Estimates for ideal, clean interfaces

[ML-r2SCAN+rVV10] Hf5Si3(10-10) deposited on strontium pyroniobate (010) (remark: this method failed a lab check: work of separation): work of separation W_sep = 2.67 J m-2
[ML-r2SCAN+rVV10] Ta2GaC(0001) deposited on hafnium disilicide (010): work of separation W_sep = 5.15 J m-2
[ML-r2SCAN+rVV10] Pm-3m NdHg(110) on Fm-3m Co(100): work of separation W_sep = 2.94 J m-2
[ML-r2SCAN+rVV10] scandium monoselenide (100) deposited on palladium(110): work of separation W_sep = 3.34 J m-2
[ML-r2SCAN+rVV10] zirconium monotelluride (10-10) deposited on La4Ti3O12(10-14) (remark: this method failed a lab check: work of separation): work of separation W_sep = 0.4 J m-2
[ML-r2SCAN+rVV10] Sb2Te2Se(0001) deposited on magnesium tetraboride (100): work of separation W_sep = 0.47 J m-2
[ML-r2SCAN+rVV10] TiW(111) [bcc (111)] deposited on beryllium(0001): work of separation W_sep = 4.11 J m-2
[ML-r2SCAN+rVV10] P63/mmc AuSn(10-11) on Pnma Ca2Ge(100) (remark: this method failed a lab check: work of separation): work of separation W_sep = 1.69 J m-2
[ML-r2SCAN+rVV10] Pt3Sn(111) on a B-terminated zirconium diboride (0001) substrate (remark: this method has passed no lab check, and failed one on pairs that react): work of separation W_sep = 3.66 J m-2
[ML-r2SCAN+rVV10] copper(100) deposited on barium trisulfide (100) (remark: this method failed a lab check: work of separation): work of separation W_sep = 1.75 J m-2
[ML-r2SCAN+rVV10] Pm-3m ThRh3(110) on I4/mmm HfH2(112): work of separation W_sep = 3.99 J m-2
[ML-r2SCAN+rVV10] Pm-3m CsPbF3(110) on Cmcm AgCuS(010): work of separation W_sep = 0.5 J m-2